Estimates, from a fitted model

For each compound: ML-estimated C_44 [GPa]; ML-estimated Debye temperature [K]
Fe<sub>0.9</sub>Se<sub>0.1</sub>: 90, 377
Ni54Mn23Ga23: 100, 313
Ti<sub>0.75</sub>Yb<sub>0.25</sub>C<sub>0.91</sub>: 120, 613
Cu<sub>0.9977</sub>Pt<sub>0.0023</sub>: 77, 343
Cu<sub>0.97</sub>Fe<sub>0.03</sub>: 75, 342
KRb0.95Cs0.05Cl2: 5.4, 192
BrO: 5.9, 139
Rb3PSe3 (R3m): 7.2, 139
Co<sub>4</sub>Pd: 100, 409
Pt<sub>0.99</sub>Ir<sub>0.01</sub>Bi<sub>2</sub>: 29, 197
Fe<sub>2</sub>O<sub>7</sub>Si<sub>2</sub>: 71, 608
In<sub>0.3</sub>Ge<sub>0.7</sub>: 27, 222
GaAu<sub>4</sub>: 29, 142
Al<sub>2.94</sub>Sn<sub>0.06</sub>B: 39, 529
Tl<sub>2</sub>GeCl<sub>6</sub>: 10, 152
RbGdICl3: 7.8, 156
Ge<sub>0.0597</sub>Sn<sub>0.9359</sub>Te: 18, 196
Ca2.99Mg0.01Fe1.95Al0.05Si3O12: 80, 726
Si0.1Ni0.9Mn: 100, 422
CdMg<sub>0.51</sub>Nb<sub>0.49</sub>O<sub>3</sub>: 64, 437
Se(SiNi)<sub>2</sub>: 60, 374
VGe (Fm-3m): 100, 468
Ta<sub>3</sub>Ge: 72, 257
Rh<sub>0.19</sub>Ga<sub>1.81</sub>O<sub>3</sub>: 76, 546